Calculated results with some random noise added

| compound | symmetry | system | method | remark | transition level ε(0/+1) measured from the VBM [eV] |
|---|---|---|---|---|---|
| 4H-SiC | P6$_{3}$mc | vanadium substitutional on Si complexed with a B substitutional on C | approximate HSE06 hybrid DFT | at or just beyond a band edge in HSE06 | -0.31 |